1. Rb2PbPuS4 [#10]: ML-r²SCAN+rVV10 estimated band gap with spin-orbit coupling 0.33 eV
2. LiTcTe4 [#99]: ML-r²SCAN states at Fermi level 0.290 per eV per atom
3. CaPd4P3 [#123]: ML-r²SCAN elastic constant (C12) 84 GPa
4. Mn2CrMo2Ru3 [P4/mmm]: ML-r²SCAN spin polarisation of current 1 %